Surrogate-model predictions

Q: What does ML-predicted HSE06 give for Si at a site normally held by O in the first coordination shell of one Sc atom in place of a host Hf atom in polar orthorhombic HfO2?
A: The association energy for Sc_Hf(-1) + Si_O(+4) → Sc_Hf–Si_O(+3) is 1.41 eV.

Task: estimate the ML-HSE06 result for the complex formed by Mg incorporated on the In sublattice and a vanadium interstitial defect in InP.
Answer: binding energy of the complex (positive means attraction) for neutral defects 1.86 eV

Q: What does ML-predicted HSE06 give for substitutional Ta on the Ga sublattice next to a V_Ga vacancy in beta-Ga2O3 (C2/m)?
A: The defect-pair binding energy for Ta_Ga(+2) + v_Ga(0) → Ta_Ga–v_Ga(+2) is 0.72 eV.

Task: estimate the ML-HSE06 result for a nearest-neighbor pair of Ti on the Zn site and Al replacing a Zn atom in wurtzite ZnO.
Answer: binding energy for all-neutral constituents -0.54 eV

Task: estimate the ML-estimated HSE06 result for Be on Al's site next to Sn on Al's site in wurtzite AlN (P63mc).
Answer: fixed-charge binding energy for Be_Al(-1) + Sn_Al(-1) → Be_Al–Sn_Al(-2) -0.17 eV

Task: estimate the estimated DFT-HSE06 result for interstitial Na next to interstitial vanadium (V, which isn't a vacancy) in diamond cubic Si (Fd-3m).
Answer: pairing energy for neutral defects (positive if bound) 0.57 eV

Task: estimate the ML-HSE06 result for one Fe atom in an interstitial position as a nearest neighbour of Li at a site normally held by B in bulk hexagonal BN.
Answer: energy gain upon Li_B(-2) + Fe_i(+1) → Li_B–Fe_i(-1) 3.66 eV

Q: What does ML-predicted HSE06 give for As on the O sublattice with a single Na atom replacing Si as its nearest neighbour in hafnon, HfSiO4?
A: The complex binding energy for total charge -2 is 2.8 eV.